Sn3Bi3Te9As12P (I2_13), Sn_i migration, ion charge: 3, path: the easiest by ML-r²SCAN on a learned potential's paths => diffusion energy barrier 0.53 eV
Bi4Cu3P2O14(001) surface (P-1) by ML-r²SCAN+U => ionization energy 5.85 eV
TlCaBr3 (Cmcm), (151) surface by ML-r2SCAN meta-GGA => ionization energy 6.62 eV
Pt(Ba) alloy at 600 K by ML-r2SCAN meta-GGA => GB segregation free energy -1.96 eV
PdLaSi (Pnma), (210) surface by ML-r2SCAN meta-GGA => electron work function 3.18 eV
Lu8Hf8PaTa7N32 (P-1), N vacancy defect by ML-DD-RSH-CAM (remark: further charges may be stable) => (0/+1) level relative to the valence band maximum 2.06 eV
Rb6Y2Bi2Te11 (P2/m) by ML-r²SCAN+rVV10 => hole eff. mass 0.89 m_0
VRh4Zn2Sn (P4/mmm) by ML-r2SCAN meta-GGA => modulus of rigidity (G) 74 GPa
Cd0.875Mg0.125S0.9375Te0.0625/In0.125Al0.3125Ga0.5625P0.875Sb0.125 heterojunction on Ge(110) by ML-HSE06 + SOC (remark: this method failed a lab check) => ΔE_v (Cd0.875Mg0.125S0.9375Te0.0625 relative to In0.125Al0.3125Ga0.5625P0.875Sb0.125) -0.89 eV
amorphous La72Ta28 oxide by ML-r²SCAN+rVV10 (remark: a learned potential made the glass) => energy of formation ΔE_f -3.59 eV per atom
Cs3YBiSb (Pbcm), (104) surface, from the bulk band edges by ML-r2SCAN meta-GGA => ionization energy 2.27 eV
NaCuSe2(010) surface (Cccm) by ML-r2SCAN meta-GGA => specific surface energy 0.21 J/m²
Ba3HfSc2ZnSe9 (P-42m) by ML-r2SCAN meta-GGA (remark: without LO-TO splitting) => top zone-centre optical mode 291 cm^-1
C10F16Cl2N4 (C2/c) by ML-HSE06 hybrid DFT => predicted energy gap 4.78 eV
LaCuOSe (102) on a Ba2ZnN2 (001) substrate by ML-r²SCAN+rVV10 (remark: this method failed a lab check) => work of separation per unit area 1.03 J/m²
amorphous Ti0.7Ta0.3O1.56N0.39 on 4H-SiC by ML-r²SCAN with hybrid band edges (remark: a learned potential made the glass; this method failed a lab check) => ΔE_c (Ti0.7Ta0.3O1.56N0.39 relative to 4H-SiC) -0.61 eV
GaF3 (0001) contacted by Hf5Te4 (110), lattice match 2 by ML-r²SCAN+rVV10 with HSE06 band edges (remark: this method failed a lab check) => n-type SBH 0.80 eV
ScPO4 (100) (zircon structure) covered by Pb (111) by ML-r²SCAN+rVV10 with HSE06 band edges => n-type SBH 1.73 eV
TaSi15C16 (Cm) by ML-HSE06 hybrid DFT => predicted energy gap 1.13 eV
C10H6O2N2Cl6 (P-1) by ML-r²SCAN+rVV10 => electron band mass 5.2 m_0
Na3Li7As6W2O26 (P-1) by ML-r2SCAN meta-GGA => hole eff. mass 15.0 m_0
AgInC4N4 (P-43m) by ML-r2SCAN meta-GGA => high-frequency dielectric constant 2.51
Tm13In2 (C2/m), (010) surface by ML-r2SCAN meta-GGA => specific surface energy 1.16 J/m²
Ba8AuGe2(001) surface (C2/m) by ML-r2SCAN meta-GGA => electron work function 2.24 eV